Machine-learning estimates, not calculations

When a complex of In on the Hf site and La at a Hf site in monoclinic HfO2 is calculated with ML-estimated HSE06, the energy lowering upon pairing, In_Hf(-1) + La_Hf(-1) → In_Hf–La_Hf(-2) is -0.06 eV.
When Cl on the P site next to a Li atom occupying a Ga site in zinc-blende GaP is calculated with surrogate HSE06, the binding energy for all-neutral constituents is 4.66 eV.
When a nearest-neighbor pair of Mo replacing a Zn atom and Al at a Zn site in zinc-blende ZnS [F-43m] is calculated with surrogate HSE06 (remark: shallow levels aren't counted), the depth of the +2/+1 level below the CBM is 1.93 eV.
When interstitial F with an interstitial O atom as its nearest neighbour in wurtzite GaN is calculated with estimated HSE06, the binding energy evaluated at mid-gap is 0.9 eV.